Surrogate-model predictions

| Crystal | Method | Remark | Work of separation [J/m²] |
|---|---|---|---|
| ScB12 (100)/HoMg (100) interface | ML-r2SCAN+rVV10 | - | 4.18 |
| MgH2 (110)/CuAlTe2 (001) interface | ML-r2SCAN+rVV10 | - | 0.64 |
| ZnSnAs2 (110)/RbF (100) interface | ML-r2SCAN+rVV10 | - | 0.21 |
| P63/mmc PdTe(10-10) on Fm-3m LaP(100) | ML-r2SCAN+rVV10 | this method failed a lab check: work of separation | 0.86 |
| CsAuCl3 (112)/cubic LaAlO3 (110) interface | ML-r2SCAN+rVV10 | - | 0.61 |
| KInTe2 (211)/CaO2 (001) interface | ML-r2SCAN+rVV10 | - | 0.32 |
| Cu3VS4 (100)/GaP (100) interface | ML-r2SCAN+rVV10 | - | 1.2 |
| NiTe2 (0001)/MoSi2 (101) interface | ML-r2SCAN+rVV10 | - | 1.17 |
| Fe2B (101)/LaSeF (10-10) interface | ML-r2SCAN+rVV10 | this method failed a lab check: work of separation | 0.75 |
| Ta (110)/Mo2C (010) interface | ML-r2SCAN+rVV10 | - | 5.11 |
| LiGa (111)/CaCrO4 (100) interface | ML-r2SCAN+rVV10 | this method failed a lab check: work of separation | 1.31 |
| MgAl2O4 (111)/LuPO4 (110) interface | ML-r2SCAN+rVV10 | - | 1.73 |
| Nb2B3 (010)/BaS (100) interface | ML-r2SCAN+rVV10 | this method failed a lab check: work of separation | 1.14 |
| W5Si3 (100)/SrSi6N8 (100) interface | ML-r2SCAN+rVV10 | this method failed a lab check: work of separation | 2.21 |
| Fm-3m Yb(110) on F-43m CdTe(110) | ML-r2SCAN+rVV10 | this method failed a lab check: work of separation | 1.61 |
| Pm-3m SrMnO3(110) on F-43m ZnS(110) | ML-r2SCAN+rVV10 | - | 1.02 |
| NbGe2 (10-10)/CaWO4 (101) interface | ML-r2SCAN+rVV10 | this method failed a lab check: work of separation | 1.04 |
| Nb3Au (110)/Cu (110) interface | ML-r2SCAN+rVV10 | - | 4.43 |
| P6/mmm AlB2(0001) on Im-3m Fe(111) | ML-r2SCAN+rVV10 | - | 4.13 |
| MnPt (001)/FeP2 (010) interface | ML-r2SCAN+rVV10 | this method failed a lab check: work of separation | 2.93 |
| triclinic HfZrO4 (001) [baddeleyite (001)]/PrN (100) interface | ML-r2SCAN+rVV10 | - | 1.87 |
| YSb (100)/Ta2Ni (211) interface | ML-r2SCAN+rVV10 | - | 2.55 |
| P-62m Pd2Si(11-21) on P63/mmc Os(0001) | ML-r2SCAN+rVV10 | - | 4.25 |
| Ta2Se (001)/CaF2 (111) interface | ML-r2SCAN+rVV10 | this method failed a lab check: work of separation | 0.34 |
| Pd (111)/Ti3AlC (110) interface | ML-r2SCAN+rVV10 | - | 5.38 |
| Y2BiO2 (001)/V8N (100) interface | ML-r2SCAN+rVV10 | - | 3.04 |
| AuZn (100)/KLuS2 (10-11) interface | ML-r2SCAN+rVV10 | this method failed a lab check: work of separation | 0.61 |
| LaCu2 (10-10)/AlB2-type YSi2 (10-11) interface | ML-r2SCAN+rVV10 | - | 2.44 |
| NaI (100)/KCl (100) interface | ML-r2SCAN+rVV10 | - | 0.35 |
| SrCO3 (001)/RbHoSe2 (10-14) interface | ML-r2SCAN+rVV10 | - | 0.51 |
| Gd2BiO2 (103)/HfRu (100) interface | ML-r2SCAN+rVV10 | - | 2.84 |
| In (001)/ScAlN2 (010) [wurtzite (10-10)] interface | ML-r2SCAN+rVV10 | this method failed a lab check: work of separation | 1.4 |